Machine-learning estimates for known or invented materials (not first-principles results):

According to ML-r2SCAN with HSE06 band edges, a Co$_\text{Hf}$ center in Hf$_2$Mg$_3$WO$_{10}$ (Pmc2$_1$) (in the growth regime where the defect forms most readily) (remark: further charges may be stable) has an E$_f$(q = +2, E$_F$ = E$_{VBM}$) of 0.56 eV.

According to ML-r2SCAN with HSE06 band edges, a Ca$_\text{Sr}$ center in Sr$_2$CaCrO$_6$ (Fm-3m) (in the growth regime where the defect forms most readily) (remark: further charges may be stable) has an E$_f$(q = +2, E$_F$ = E$_{VBM}$) of 0.06 eV.

At the ML-r2SCAN+rVV10 with HSE06 band edges level, an O$_\text{Sb}$ center in Sb$_2$Se$_3$ (C2/m) (in the growth regime where the defect forms most readily) (remark: further charges may be stable) shows an E$_f$(q = +2, E$_F$ = E$_{VBM}$) of 1.68 eV.

According to ML-r2SCAN with HSE06 band edges, a N$_\text{O}$ center in pyrochlore Tm$_2$Ti$_2$O$_7$ (in the growth regime where the defect forms most readily) (remark: further charges may be stable) has an E$_f$(q = +2, E$_F$ = E$_{VBM}$) of -1.23 eV.

At the ML-r2SCAN with HSE06 band edges level, a V$_\text{O}$ center in Ti(TeO$_3$)$_2$ (Pa-3) (in the growth regime where the defect forms most readily) (remark: further charges may be stable) shows an E$_f$(q = +2, E$_F$ = E$_{VBM}$) of -3.80 eV.

According to ML-r2SCAN+rVV10 with HSE06 band edges, Te on Cd's site in BeCd3Te4 (I-42m) (in the growth that favours it most) (remark: further charges may be stable) has an E$_f$(q = +2, E$_F$ = E$_{VBM}$) of 0.87 eV.

At the ML-r2SCAN with HSE06 band edges level, N on O's site in LiPrO2 (P21/c) (in the growth that favours it most) (remark: further charges may be stable) shows an E$_f$(q = +2, E$_F$ = E$_{VBM}$) of -0.83 eV.

According to ML-r2SCAN with HSE06 band edges, a Ru$_\text{Zn}$ center in SOD-ZnO (in the growth regime where the defect forms most readily) (remark: further charges may be stable) has an E$_f$(q = +2, E$_F$ = E$_{VBM}$) of -1.05 eV.

According to ML-r2SCAN+rVV10 with HSE06 band edges, a P$_\text{i}$ center in LaP (F-43m) (in the growth regime where the defect forms most readily) (remark: further charges may be stable) has an E$_f$(q = +2, E$_F$ = E$_{VBM}$) of 0.77 eV.

At the ML-r2SCAN with HSE06 band edges level, a V$_\text{Sn}$ center in SnSi$_7$ (P-43m) (in the growth regime where the defect forms most readily) (remark: further charges may be stable) shows an E$_f$(q = +2, E$_F$ = E$_{VBM}$) of 3.91 eV.

At the ML-r2SCAN with HSE06 band edges level, a V$_\text{N}$ center in Ca$_4$MgSi$_2$N$_6$ (Fddd) (in the growth regime where the defect forms most readily) (remark: further charges may be stable) shows an E$_f$(q = +2, E$_F$ = E$_{VBM}$) of -1.71 eV.

According to ML-r2SCAN with HSE06 band edges, O vacancy in Sr2YHO3 (P4/nmm) (in the growth that favours it most) (remark: further charges may be stable) has an E$_f$(q = +2, E$_F$ = E$_{VBM}$) of -6.01 eV.

According to ML-r2SCAN with HSE06 band edges, a V$_\text{Mg}$ center in Mg$_6$GeO$_8$ (Fm-3m) (in the growth regime where the defect forms most readily) (remark: further charges may be stable) has an E$_f$(q = +2, E$_F$ = E$_{VBM}$) of 3.27 eV.

According to ML-r2SCAN with HSE06 band edges, interstitial O in Cu3WO6 (R-3) (in the growth that favours it most) (remark: further charges may be stable) has an E$_f$(q = +2, E$_F$ = E$_{VBM}$) of 0.76 eV.

According to ML-r2SCAN+rVV10 with HSE06 band edges, a C$_\text{Se}$ center in SrSe (Fm-3m) (in the growth regime where the defect forms most readily) (remark: further charges may be stable) has an E$_f$(q = +2, E$_F$ = E$_{VBM}$) of 1.43 eV.

At the ML-r2SCAN with HSE06 band edges level, Mo on Re's site in LiBa2ReN4 (P21/m) (in the growth that favours it most) (remark: further charges may be stable) shows an E$_f$(q = +2, E$_F$ = E$_{VBM}$) of 0.00 eV.